{"formula": "Zr7Te12", "sg": "P3m1", "xc": "ML-r2SCAN meta-GGA", "rigidity modulus [GPa]": 17.6}
{"formula": "crystalline IrTl electrode on a-Al2O3", "xc": "ML-r2SCAN meta-GGA", "remark": "a learned potential made the glass; this method failed a lab check", "effective work function (EWF) [eV]": 4.23}
{"formula": "OsBeGe", "sg": "P3112", "xc": "ML-r2SCAN meta-GGA", "rigidity modulus [GPa]": 151}
{"formula": "Y2Ir3Pd2B4", "sg": "Fmmm", "xc": "ML-r2SCAN meta-GGA", "incompressibility [GPa]": 204}
{"formula": "HoMg (110) on a Se (10-10) substrate", "xc": "ML-r2SCAN+rVV10 with HSE06 band edges", "remark": "this method failed a lab check; 4f levels left out", "n-type Schottky barrier [eV]": 1.03}
{"formula": "Ac3NbO7", "sg": "Cmcm", "case": "neutral O vacancy (VO), O-rich", "xc": "ML-r2SCAN meta-GGA", "E_f [eV]": 6.05}
{"formula": "CaLaRu2Si2", "sg": "Pmma", "xc": "ML-r2SCAN meta-GGA", "E_f [eV per atom]": -0.76}
{"formula": "LuSi contact to CdS (0001)", "xc": "ML-r2SCAN with HSE06 band edges", "remark": "this method failed a lab check", "n-type Schottky barrier [eV]": -0.38}
{"formula": "Ta2C contact to Si (100), with interfacial Sb", "xc": "ML-r2SCAN with HSE06 band edges", "remark": "this method failed a lab check", "n-type Schottky barrier [eV]": 0.26}
{"formula": "Cs2AuH5", "sg": "Pmm2", "xc": "ML-r2SCAN meta-GGA", "high-frequency dielectric constant ε_∞": 2.96}
{"formula": "Si36Ta3.6O19.3N41.1 glass", "xc": "ML-r2SCAN+rVV10", "remark": "a learned potential made the glass", "ρ [g/cm³]": 3.60}
{"formula": "Y2RuRhZn", "sg": "Imm2", "xc": "ML-r2SCAN meta-GGA", "intraband plasma frequency [eV]": 3.87}
{"formula": "Al8Pd3PbAu4", "sg": "P3m1", "xc": "ML-r2SCAN meta-GGA", "rigidity modulus [GPa]": 42.2}
{"formula": "monolayer GeSe/Sb (0001)", "xc": "ML-r2SCAN+rVV10", "unrelaxed work of separation W_sep [J m-2]": 0.36}
{"formula": "Se-Ge-Ga glass (25 at.% Ge and 9 at.% Ga, balance Se)", "xc": "ML-r2SCAN+D3", "remark": "a learned potential made the glass", "predicted band gap E_g excluding band-tail states [eV]": 1.63}
{"formula": "Mg2HfSe4", "sg": "I4/mmm", "xc": "ML-r2SCAN and r2SCAN+rVV10", "static dielectric constant": 40.0}